formula & symmetry & case & method & phonon thermal conductivity for a grain size of 100 nm [W/(m·K)] \\
\hline
Pb$_2$MnO$_3$F & P4/nmm, no. 129 & at a temperature of 300 K & ML-r2SCAN+U & 1.73 \\
CrGeSeO6 & P42nm & at 300 K & ML-r2SCAN+U & 13.9 \\
KRbSe & Pnma & at 300 K & ML-r2SCAN+rVV10 & 0.73 \\
Ca2NbN3 & C2/c & at 300 K & ML-r2SCAN & 3.87 \\
PbZnO2 & P-3m1 & at 300 K & ML-r2SCAN & 2.15 \\
BaCdP$_2$O$_7$ & P$\bar{1}$, no. 2 & at a temperature of 300 K & ML-r2SCAN & 1.07 \\
YTaO$_4$ & P2/c, no. 13 & at a temperature of 300 K & ML-r2SCAN & 5.1 \\
Sr$_7$Mo(BO$_3$)$_6$ & P$\bar{1}$, no. 2 & at a temperature of 300 K & ML-r2SCAN+U & 1.30 \\
Ti$_2$BeMgO$_6$ & P2$_1$/c, no. 14 & at a temperature of 300 K & ML-r2SCAN+U & 5.4 \\
Ba$_2$Ca$_4$Sc$_2$Bi$_8$O$_{21}$ & P1, no. 1 & at a temperature of 300 K & ML-r2SCAN & 1.07 \\
ScSnO$_2$F & P4mm, no. 99 & at a temperature of 300 K & ML-r2SCAN & 4.14 \\
HfTiSiO$_6$ & P2$_1$2$_1$2, no. 18 & at a temperature of 300 K & ML-r2SCAN & 4.26 \\
TiOBr & Pmmn & at 300 K & ML-r2SCAN+U+rVV10 & 6.1 \\
In$_5$P$_3$S$_3$ & Pmm2, no. 25 & at a temperature of 300 K & ML-r2SCAN+rVV10 & 3.44 \\
Pr$_2$SiO$_4$(CN$_2$) & P$\bar{1}$, no. 2 & at a temperature of 300 K & ML-r2SCAN & 1.94 \\
Er$_3$NiAlS$_7$ & P6$_3$, no. 173 & at a temperature of 300 K & ML-r2SCAN & 1.22 \\